Estimated by a model fitted to DFT

estimated r2SCAN run on orthorhombic disilicon dinitride oxide (Cmc2₁, #36), Mnᵢ migration, q = 0 finished: migration barrier = 0.41 eV
ML-HSE06 run on 4H-silicon carbide (P6₃mc, #186), Tiᵢ migration, q = 0 finished: migration barrier = 2.67 eV
ML-predicted HSE06 run on α-calcium fluoride, C_F–Sc_Ca center (remark: shallow levels aren't counted) finished: transition level above valence band (+4/+2) = 3.67 eV
ML-HSE06 run on hexagonal lanthanum oxide (P-3m1, #164), In_La–N_O center finished: binding energy (positive if they attract) (In_La(0) + N_O(+5) → In_La–N_O(+5)) = 1.2 eV
surrogate HSE06 run on wurtzite AlN (P63mc), La on Al's site next to Ti on Al's site (remark: shallow levels aren't counted) finished: transition level below conduction band (0/-1) = 0.73 eV
ML-HSE06 run on alpha-quartz silica (P3₂21, #154), F_O–Naᵢ center (remark: shallow levels aren't counted) finished: transition level below conduction band (0/-2) = 0.19 eV
estimated HSE06 run on monoclinic hafnium oxide (P2₁/c, #14), Cuᵢ–Hᵢ center finished: binding energy (positive if they attract) (Cu_i(+2) + H_i(+1) → Cu_i–H_i(+3)) = -0.32 eV
surrogate HSE06 run on indium phosphide, Ba_In–Hᵢ center (remark: shallow levels aren't counted) finished: transition level below conduction band (+1/0) = 1.32 eV
surrogate HSE06 run on gallium nitride, Sr_Ga–V_Ga center finished: binding energy (positive if they attract) (Sr_Ga(-1) + v_Ga(-2) → Sr_Ga–v_Ga(-3)) = 0.09 eV
ML-predicted HSE06 run on HZO (Pc, #7), Ba_Zr–Hf_Zr center, ordered alloy (remark: shallow levels aren't counted) finished: transition level above valence band (+1/0) = 0.73 eV
ML-estimated HSE06 run on zinc-blende GaP (F-43m), B on Ga's site next to S on P's site finished: binding energy (positive if they attract) (B_Ga(0) + S_P(+1) → B_Ga–S_P(+1)) = -0.07 eV
estimated HSE06 run on gallium arsenide, Fe_Ga–S_As center finished: binding energy (positive if they attract) (Fe_Ga(0) + S_As(+1) → Fe_Ga–S_As(+1)) = 0.23 eV